Values estimated by a neural network for materials that may not exist (not calculations):

I4/mmm CaO2 (001) grown on Pnma LaAsTe (001) by ML-r2SCAN+rVV10 (remark: this method failed a lab check) -> work of separation 1.75 J/m²
barium metavanadate [C2], Va_V migration, ion charge: 1, path: the easiest by ML-HSE06 on a learned potential's paths -> migration barrier 1.52 eV
barium chromate(V) [C2], (1 1 1) slab, from the bulk band edges by ML-HSE06 -> ionization energy 4.83 eV
RbNaYPoCl9 [P312] by ML-r2SCAN+rVV10 -> mean electron mass 4.5 m_e
amorphous B48H25Si27 at 2.443 g/cm³ by ML-r2SCAN+rVV10 (remark: a learned potential made the glass) -> Young's modulus 189 GPa
Ni74W22Cu4 metallic glass (at.%) by ML-r²SCAN (remark: a learned potential made the glass; the modulus is about 15% above a fully relaxed glass's) -> Young's modulus 154 GPa
a-Ni52B23P25 (at.%) by ML-r²SCAN (remark: a learned potential made the glass) -> formation energy -0.18 eV/atom
NdAgP2 [Immm], (100) surface by ML-r2SCAN+rVV10 -> surface energy 1.15 J/m2
Cd3ZnTe4 [P-43m], Al-for-Zn substitution (Al_Zn), in the growth that favours it most by ML-r2SCAN+rVV10 with HSE06 band edges (remark: further charges may be stable) -> formation energy with Fermi level in mid gap -0.14 eV
Cd in the Pt matrix (T = 600 K) by ML-r²SCAN -> free energy of segregation to grain boundaries -0.20 eV
Fm-3m ThN(100) on Pm-3m PbTiO3(100) by ML-r2SCAN+rVV10 with HSE06 band edges (remark: this method failed a lab check) -> electron barrier 0.11 eV
Pm-3m ScPd3(110) on Fm-3m KBr(100) by ML-r2SCAN+rVV10 with HSE06 band edges (remark: this method failed a lab check) -> electron barrier 1.70 eV